Estimated by a model fitted to DFT

Crystal	Functional	Remark	Work of separation [J/m²]
P63mc ZnS(0001)A on P63/mmc SrCuAs(0001)	surrogate r2SCAN+rVV10	-	0.8
film of I4_1/amd WB (001) on P6_3/mmc MoTe2 (0001)	surrogate r2SCAN+rVV10	this method failed a lab check: work of separation	0.8